| Compound | Symmetry | Method | Remark | Result |
|---|---|---|---|---|
| SrPbMgS4 | Pmc21 | ML-DFT (r2SCAN) | - | estimated band gap Eg 0.7 eV |
| Pmn21 WTe2(001) on P63/mmc Mg(0001) | - | ML-r2SCAN+rVV10 | this method failed a lab check | work of separation 0.5 J m-2 |